ZrIn4Sn (space group F-43m), In–Sn antisite pair, charge: 0
functional: ML-r2SCAN
swap energy ΔE_swap for two nearby atoms: 0.1 eV

BaLa2MnS5 (space group I4/mcm), Ba–La antisite pair, charge: 0
functional: ML-r2SCAN
swap energy ΔE_swap for two nearby atoms: 1.2 eV

HfCu2Sb2 (space group P-3m1), Cu–Hf antisite pair, charge: 0
functional: ML-r2SCAN
swap energy ΔE_swap for two nearby atoms: 2.3 eV

Sr3Cr2O6 (space group R-3c), Cr–Sr antisite pair, charge: 0
functional: ML-r²SCAN+U
swap energy ΔE_swap for two nearby atoms: 4.2 eV

In2TiO5 (space group Pnma), In–Ti antisite pair, charge: 0
functional: ML-r2SCAN
swap energy ΔE_swap for two nearby atoms: 1.9 eV

Ti4MoN5 (space group I4/m), Mo and Ti on each other's sites, charge: 0
functional: ML-r2SCAN
swap energy ΔE_swap for two nearby atoms: -0.2 eV

MgRh2Ge (space group Fm-3m), Mg–Rh antisite pair, charge: 0
functional: ML-r2SCAN
swap energy ΔE_swap for two nearby atoms: 2.5 eV

Sc3Bi3Sb2Te6S6 (space group P-1), Bi–Sb antisite pair, charge: 0
functional: ML-r²SCAN+rVV10
swap energy ΔE_swap for two nearby atoms: -0.1 eV

CaTi2O5 (space group P-1), Ca–Ti antisite pair, charge: 0
functional: ML-r2SCAN
swap energy ΔE_swap for two nearby atoms: 2.5 eV

Hf2SiN4 (space group C2/m), Hf–Si antisite pair, charge: 0
functional: ML-r2SCAN
swap energy ΔE_swap for two nearby atoms: 1.7 eV

PbSn7O16 (space group Cmmm), Pb–Sn antisite pair, charge: 0
functional: ML-r2SCAN
swap energy ΔE_swap for two nearby atoms: 0.2 eV

HfCrP (space group Pnma), P and Hf on each other's sites, charge: 0
functional: ML-r2SCAN
swap energy ΔE_swap for two nearby atoms: 4.7 eV